Machine-learning estimates, not calculations

compound & case & method & pair binding energy at total charge -3 [eV] \\
\hline
alpha-quartz SiO2 & one Si atom in place of a host O atom in the first coordination shell of P occupying one O site & ML-estimated HSE06 & -0.12 \\